| Compound | Space group | System | Theory | Remark | Result |
|---|---|---|---|---|---|
| junction between Si₀.₉₆₈₇₅Sn₀.₀₃₁₂₅ and Si₀.₅Ge₀.₅ on Si(110) | - | - | ML-HSE06 with spin–orbit coupling | this method failed a lab check | VBO (Si₀.₉₆₈₇₅Sn₀.₀₃₁₂₅ relative to Si₀.₅Ge₀.₅) -0.40 eV |
| Sc₂TiCr₆Fe₂B₄ | P1 | (1-10) facet | ML-DFT-r2SCAN | - | work function φ 3.82 eV |
| HfZn₂/Cd₂SeTe(001) stack | - | - | ML-r²SCAN with HSE06 band edges | this method failed a lab check | Schottky barrier height for electrons -0.03 eV |
| MoS₂ monolayer channel with a B₀.₉Nb₀.₁O₁.₆ dielectric | - | - | ML-r²SCAN with hybrid band edges | a learned potential made the glass; this method failed a lab check | CBO (B₀.₉Nb₀.₁O₁.₆ relative to MoS₂) 2.12 eV |
| NaTi9BeB10 | Cmcm | - | ML-DFT-r2SCAN | - | modulus of rigidity 97 GPa |
| Al3Co6Ni18Ge2B6 | Cmmm | - | ML-r²SCAN, quasi-harmonic to first order | - | mean linear thermal expansion coefficient at 300 K from r2SCAN 10.8 ppm/K |
| junction between GaAs and Al₀.₁₂₅Ga₀.₈₇₅As₀.₆₈₇₅P₀.₃₁₂₅ on InP(001) | - | - | ML-HSE06 with spin–orbit coupling | this method failed a lab check | VBO (GaAs relative to Al₀.₁₂₅Ga₀.₈₇₅As₀.₆₈₇₅P₀.₃₁₂₅) 0.12 eV |
| IrZn2Sb | P21/c | (112) surface | ML-RPBE | - | OH adsorption energy using the revised PBE functional of Hammer, Hansen and Nørskov -0.02 eV |
| I4/mmm Pt2Si(101) on F-43m BeS(110) | - | - | ML-r²SCAN+rVV10 with HSE06 band edges | this method failed a lab check | Schottky barrier height for electrons 1.85 eV |
| WMn₂B | Imm2 | - | ML-DFT-r2SCAN | - | estimated bandgap energy 0.00 eV |
| SrTi3(AlO3)4 | C2 | - | ML-r²SCAN+U and HSE06 | - | optical permittivity ε_opt 3.95 |
| a-As₄₀Nb₃₃S₂₇ | - | - | ML-r²SCAN+rVV10 | a learned potential made the glass | Young's modulus 69 GPa |
| Mg₂Si | Fm-3m | phosphorus on the silicon site | ML-r²SCAN with HSE06 band edges | further charges may be stable | (+/0) thermodynamic transition level above the valence band edge 0.56 eV |
| Rb₂MgV₂O₄(PO₄)₂ | P2₁/c | - | ML-r²SCAN+U | - | E_form -2.59 eV/atom |
| β-Al0.5Ga1.5O3/β-Al0.75In0.25GaO3 on β-Al0.25Ga1.75O3(010) | - | - | an ML model of a dielectric-dependent hybrid with spin–orbit coupling | this method failed a lab check | CBO (β-Al₀.₇₅In₀.₂₅GaO₃ relative to β-Al₀.₅Ga₁.₅O₃) 0.02 eV |
| K2Mn3F8 | C2/m | - | ML-r²SCAN+U | - | E_form -2.95 eV/atom |
| YSb5 | P21/m | - | ML-DFT-r2SCAN | without LO-TO splitting | highest phonon wavenumber at q = 0 (without LO–TO splitting) 186 cm^-1 |
| Ba₂Au₄AlSn₃ | P-4m2 | - | ML-DFT-r2SCAN | - | E_form -0.64 eV/atom |
| TlNaTi₂O₆ | Pmc2₁ | (110) facet | ML-DFT-r2SCAN | - | IP 6.76 eV |
| trigonal SrSb₂O₆(10-11) grown on cubic Si(111), coincidence cell 3 | - | - | ML-r²SCAN+rVV10 with HSE06 band edges | - | VBO (SrSb₂O₆ relative to Si) -3.73 eV |
| NbIBr₂Cl | Immm | - | ML-DFT-HSE06 | - | estimated bandgap energy 1.85 eV |
| Mg₇Rh₃ | P-1 | - | ML-DFT-r2SCAN | - | bulk modulus B0 75 GPa |
| Sr₃CO | I4/mmm | at 300 K | ML-r²SCAN+rVV10 | - | isotopically pure lattice thermal conductivity 2.70 W m⁻¹ K⁻¹ |
| ZrTe₂Br₅ | C2/m | (100) facet | ML-r²SCAN+rVV10 | - | IP 6.52 eV |
| BaSc₂S₂O₂ | P-1 | - | ML-r²SCAN+rVV10 | - | bulk modulus B0 75 GPa |
| matlockite-type PbBrF(001) grown on orthorhombic Sc₂Te₃(001) | - | - | ML-r²SCAN+rVV10 with HSE06 band edges | - | VBO (PbBrF relative to Sc₂Te₃) -3.06 eV |
| Y2Al2Se3O3 | Cm | - | ML-DFT-HSE06 | - | estimated bandgap energy 3.30 eV |
| GaTe monolayer/Cd(0001) interface | - | - | ML-r²SCAN+rVV10 with HSE06 band edges | this method failed a lab check | Schottky barrier height for electrons 0.36 eV |
| Sc₆HgTe₅Se₄ | R-3m | (01-15) facet | ML-r²SCAN+rVV10 | - | surface energy 0.46 J m⁻² |
| La5In2Ge3 | Aem2 | (100) surface | ML-DFT-r2SCAN | - | work function φ 2.82 eV |
| Zr₂NbAl | P4/mmm | - | ML-DFT-r2SCAN | - | unscreened plasma frequency 4.40 eV |
| CrCoP₂ | P2₁/m | - | ML-DFT-r2SCAN | - | bulk modulus B0 141 GPa |